Estimates, from a fitted model

Columns: ML-estimated melting point [K]; ML-estimated volume per atom [Å³]; ML-estimated microhardness [GPa]; ML-estimated formation enthalpy [eV/at.]; ML-estimated total thermal conductivity [W/(m K)]
Cs2CCl6: 590, 30, 0.56, -1.39, 0.59
Yb2TaGe3: 1700, 20, 4.73, -0.67, 5.7
CuAl2PS2: 1600, 18.9, 4.97, -0.93, 4.07
LaNi: 1100, 23, 1.57, -0.27, 19.1
Na2ErTaRe2O12: 1300, 12.9, 4.73, -2.40, 1.78
Ce0.3Zr1.7Sb: 2100, 23, 5.7, -0.88, 4.49
CdNi2Sb: 1200, 15.6, 3.97, -0.19, 33.9
Ti3As4 (C2/m): 1600, 17.8, 6.8, -0.87, 5.1
Li2CdGeSe4 (Pmn21, no. 31): 1000, 24, 1.77, -0.87, 2.02
TlSnI3 (thallium tin triiodide): 580, 40, 0.428, -0.58, 0.300
Dy3Tl9Sn2Cl22: 720, 29, 0.61, -1.56, 0.319
KPbF3: 880, 19.6, 1.15, -2.57, 1.10
GdFeN2: 1900, 13.0, 7.2, -1.02, 12.4
AsCl3O (Pnma): 280, 25, 0.96, -0.82, 1.13
Br7La2Rb: 950, 33, 0.70, -2.30, 0.56
Cu0.97Ti0.03O: 1400, 10.6, 4.79, -0.87, 5.2